Estimates for ideal, clean interfaces

## orthorhombic Nb2C(100) covered by orthorhombic CoB(001)
ML-predicted r²SCAN+rVV10 results
work per unit area to separate the interface into two free surfaces: 5.49 J/m²

## tetragonal YSi2(001) covered by B1 TbTe(100)
ML-predicted r²SCAN+rVV10 results
work per unit area to separate the interface into two free surfaces: 1.05 J/m²

## TiO2(110) (P4_2/mnm) covered by cubic RhSi(111)
ML-predicted r²SCAN+rVV10 results
remark: this method failed a lab check: work of separation
work per unit area to separate the interface into two free surfaces: 1.05 J/m²

## cubic ScPt3(111) covered by trigonal V6C5(0001)
ML-predicted r²SCAN+rVV10 results
work per unit area to separate the interface into two free surfaces: 4.63 J/m²

## I4/mmm MoSi2(110) on Pm-3m SrTiO3(100)
ML-predicted r²SCAN+rVV10 results
remark: this method failed a lab check: work of separation
work per unit area to separate the interface into two free surfaces: 1.36 J/m²

## double perovskite Ca3WO6(001) covered by cubic CoGa(110)
ML-predicted r²SCAN+rVV10 results
remark: this method failed a lab check: work of separation
work per unit area to separate the interface into two free surfaces: 1.02 J/m²

## rhombohedral Ni3S2(10-11) covered by tetragonal Zr2Si(211)
ML-predicted r²SCAN+rVV10 results
work per unit area to separate the interface into two free surfaces: 2.71 J/m²

## cubic Li2Te(111) covered by rhombohedral NaHoS2(10-14)
ML-predicted r²SCAN+rVV10 results
work per unit area to separate the interface into two free surfaces: 0.56 J/m²